Approximate values: calculated results with some random noise added.

With the approximate HSE06 hybrid DFT functional, the (-/2-) charge transition level above the VBM for Ga on Zr's site next to Nb on Zr's site in monoclinic ZrO2 (P21/c) works out to 5.45 eV.
For a substitutional S impurity at the O site complexed with a substitutional Si impurity at the Hf site (SO–SiHf) in monoclinic HfO$_{2}$ (P2$_{1}$/c, no. 14) (remark: S_O–Si_Hf(+4) has rearranged away from the named sites; a level of S_O–Si_Hf may be missing), approximate HSE06 hybrid DFT gives the (4+/0) charge transition level above the VBM as about 1.64 eV.
The approximate r2SCAN meta-GGA prediction for the acceptor ionization energy (0/-) of a substitutional Zr impurity at the Si site complexed with an O self-interstitial (Zr$_{Si}$–O$_{i}$) in low quartz (O$_{2}$Si) is 2.86 eV.
Based on approximate HSE06 hybrid DFT, the (+/0) charge transition level above the VBM for a missing O atom (VO) in monoclinic O$_{2}$Zr is estimated at 4.3 eV.
The predicted (0/2-) charge transition level above the VBM for a substitutional Mg impurity at the Hf site (MgHf) in m-HfO$_{2}$, using approximate HSE06 hybrid DFT, is about 1.8 eV.
